Formula; Space group; Method; Remark; Predicted band gap [eV]
In4Re2Te2MoAs9; P-1; ML-HSE06 hybrid DFT; -; 0.16
Cd3ClF5; P2/m; ML-HSE06 hybrid DFT; -; 4.07
LaErS3; Pnma; ML-G0W0 with spin-orbit coupling; 4f levels left out; 2.49
HfV2O7; Pa-3; ML-HSE06 hybrid DFT; -; 4.16
Sr2CaSm2Ge3O13; Cm; ML-DD-r2SCANH with spin-orbit coupling; 4f levels left out; 5.81
AlSr3Sb3; Cmce; ML-HSE06 with spin-orbit coupling; -; 0.84
FeLa9Cu2; P4/mmm; ML-HSE06 hybrid DFT; -; 0.00
Ba2AsBr; P2_1/c; ML-HSE06 hybrid DFT; -; 1.74
Nb4Mn5Cu2O21; C2; ML-HSE06 hybrid DFT; -; 1.74
CuV2Ti21O48; C2; ML-HSE06 hybrid DFT; -; 2.87
Mo16H14I2O3; P2_1; ML-HSE06 hybrid DFT; -; 0.42
Au2PtBa6S; R3; ML-HSE06 hybrid DFT; -; 0.00
RaSr2As2O8; P2_1; ML-HSE06 hybrid DFT; -; 5.79
Ti2Na2S9; R3; ML-HSE06 hybrid DFT; -; 1.90
Mn4PaLi4Sb3O16; P1; ML-HSE06 hybrid DFT; -; 2.69
ZnYFrTe3; Fmmm; ML-HSE06 hybrid DFT; -; 2.00